ML estimates for real and hypothetical materials.

| formula | method | valence offset (film less substrate) [eV] |
|---|---|---|
| Fm-3m Ba2MgWO6(110) on Fm-3m Li2Te(110) | ML-r²SCAN+rVV10 with HSE06 band edges | -2.47 |
| Pmmn CrSBr(001) on Immm Li2PdO2(001) | ML-r²SCAN+rVV10 with HSE06 band edges | -0.44 |
| I-42d AgAlTe2(101) on Fm-3m AgBr(100) | ML-r²SCAN+rVV10 with HSE06 band edges | 0.61 |
| cubic K2Pt(111) covered by orthorhombic ZnGeN2(100) | ML-r²SCAN+rVV10 with HSE06 band edges | -0.46 |